Surrogate-model predictions

formula; theory; remark; result
LaCd(110) (Pm-3m) on V3Si(110) (Pm-3n); ML-predicted r2SCAN+rVV10; -; interface separation energy 2.8 J/m²
Sr(111) on WB(112) (α-MoB structure); ML-predicted r2SCAN+rVV10; this method has passed no lab check, and failed one on pairs that react; work of interfacial separation per unit area 2.2 J/m²
Im-3m Ta(111) on P4/mmm TiAlN2(001) [rock salt (100)]; ML-predicted r2SCAN+rVV10; -; interface separation energy 3.1 J/m²
Pm-3m TbZn(100) on I4/mcm Cr5B3(001); ML-predicted r2SCAN+rVV10; -; interface separation energy 4.3 J/m²